Machine-learning estimates, not calculations

With ML-predicted HSE06, we obtain for Ba migration by the vacancy mechanism in HfO2 (space group Pca21) (polar orthorhombic, on Hf's site, paired with a vacancy of Hf, charge -6) a migration barrier of 2.96 eV.
With surrogate r²SCAN, we obtain for S hopping between interstitial positions in α-quartz germanium dioxide (space group P3121) (doubly negative) a migration barrier of 0.49 eV.